Approximate values: calculated results with some random noise added.

The approximate DFT (r2SCAN) value of the energy on the substitutional site in the first atomic layer of Ge relative to the main interface site for Te in place of Ge or Si at the interface of Ge on Si(111) (1.95×10¹⁴ per cm²) is 0.24 eV.
The approximate DFT (r2SCAN) number for the interstitial site energy in the bulk-like region of Si₀.₂₅Ge₀.₇₅, referenced to the main interfacial site of the Ge/Si₀.₂₅Ge₀.₇₅(001) heterojunction with Li incorporated interstitially at the interface (at a coverage of 1.59 × 10¹⁴ atoms cm⁻²) (remark: the alloy is an ordered stand-in) is -0.09 eV.
Result for Sn in place of Ge or Si at the interface of Ge on Si(111) (1.95×10¹⁴ per cm²), approximate DFT (r2SCAN) level, energy for Ge-site substitution in the second atomic layer of Ge with respect to the main interfacial site: about 0.07 eV.
In the case of Cu in an interfacial interstitial site of the Ge-on-Si(111) heterostructure (at a coverage of 1.95 × 10¹⁴ atoms cm⁻²) (remark: another sort of site lies lower), the energy for Ge-site substitution in the second atomic layer of Ge with respect to the main interfacial site from approximate hybrid DFT (HSE06) is about -0.17 eV.
Turning to substitutional Tl on the Si site at the GaP/Si(001) interface (at a coverage of 1.69 × 10¹⁴ atoms cm⁻²), the approximate hybrid DFT (HSE06) energy on the substitutional site in the first atomic layer of Si relative to the main interface site amounts to -0.1 eV.
Property: energy for Si-site substitution in the Si₀.₂₅Ge₀.₇₅ interior with respect to the main interfacial site; system: substitutional Zn on Ge or Si sites at the Ge/Si₀.₂₅Ge₀.₇₅(001) interface (at a coverage of 1.59 × 10¹⁴ atoms cm⁻²) (remark: the alloy is an ordered stand-in); approximate hybrid DFT (HSE06) value: 0.09 eV.
Next is substitutional P on Ge or Si sites at the Si₀.₅Ge₀.₅/Si(001) interface (at a coverage of 1.69 × 10¹⁴ atoms cm⁻²) (remark: the alloy is an ordered stand-in), where approximate DFT (r2SCAN) puts the energy for Si-site substitution in the Si₀.₅Ge₀.₅ interior with respect to the main interfacial site at about 0.20 eV.
Note that the approximate hybrid DFT (HSE06) energy difference ΔE for Ge-site substitution in bulk-like Ge, measured from the main interface site for a substitutional Sn impurity (Ge or Si site) at the Ge-on-Si(110) interface (at a coverage of 1.59 × 10¹⁴ atoms cm⁻²) is 0.01 eV.
If you need the ΔE (main interface site → interfacial interstitial site) for F in an interfacial interstitial site of the Si₀.₇₅Ge₀.₂₅/Si(001) heterostructure (at a coverage of 1.69 × 10¹⁴ atoms cm⁻²) (remark: the alloy is an ordered stand-in), approximate hybrid DFT (HSE06) gives 0.0 eV.
